Values estimated by a neural network for possibly hypothetical materials (not simulated directly)

[ML-r²SCAN with HSE06 band edges] interface between CuAl and AlGaN2(10-10) (remark: this method failed a lab check): ΦBn = 1.77 eV